Machine-learning estimates, not calculations

| Crystal | Theory | Remark | Work of separation [J m⁻²] |
|---|---|---|---|
| La(111)/polar orthorhombic hafnia-structured HfO$_2$(100) interface | ML-estimated r²SCAN+rVV10 | this method failed a lab check: a work of adhesion's change between two substrates | 1.8 |